Estimates, from a fitted model

Columns: ML-estimated work function [eV]; ML-estimated mean atomic volume [Å^3]
PS₂: 5.18 24
RbMn₂As₂: 1.88 24
FeSeBr: 5.03 24
CuBi(PTe₃)₂: 5.01 30
monoclinic C₁₀H₇.₈₅V₀.₁₅ (P2₁/c, No. 14): 4.94 9.9
Zn2Ta4O11: 5.31 11.5
Ru0.4Rh0.6B6.2: 5.27 7.8
Bi1.63Sb0.37Te1.85Se1.15: 5.08 32